Estimates, from a fitted model

# ML-estimated mean atomic volume [Å³]; ML-estimated bulk modulus [gigapascals]; ML-estimated highest zone-centre phonon frequency [cm⁻¹]
Li2MgGeO4 = 10.88 82 774
Zn3(PSe4)2 = 24.3 36.9 463
AgC2O2N2H4I (P2_1/c) = 13.20 13.8 3186
Zn2Ba2SSeO2 = 20.8 61 620
Al4O14Sr5Te (P4/mnc) = 12.94 130 833
Cu2.75Rh0.25Pd0.989C (Pm-3m) = 11.68 163 679
La3Ca3NiGe2 = 29.0 41.9 211
Br8Cd3Ga2 = 31.0 17.0 282
Mo3SeF7 = 14.71 40.9 571
LiYbS2 = 19.59 61 312
Ce3AsPt3 = 23.3 94 186
Co2H12As3N3O12 = 9.75 32.0 2934
K3TiCr9PO44 = 16.84 20.0 1108
Na3Al8 = 20.2 51 347
La3ZnAlSe7 = 25.8 52 350
HgP4H8C7Cl2 = 14.50 10.0 3024
Cs2SrSiO4 = 19.19 52 918
Ca4Zn2Ag3P5 = 20.1 64 312
SnPH4C5InO3 = 13.80 18.6 2879
NdZn0.02Cd0.98Pd = 22.5 76 171
As4Mn3O14Rb2 = 14.82 52 939
SbO = 18.10 37.7 561
La0.75Sr0.25Ir2 (Fd-3m) = 19.02 167 218
FeH6C6S2N4 = 12.86 13.8 3157
Na2Ba2B12O21 = 11.58 40.5 1574
Ba2NdO4 = 18.60 90 520
SnAsFe5 = 13.58 108 299
ZrRu2P2 = 14.41 197 469
KRbS = 34.2 20.4 175
P3Y2Zn = 21.5 76 346
Cs2NiF6 = 19.55 15.6 612
NaY2(CN2)2F3 (C2/c) = 12.93 81 1863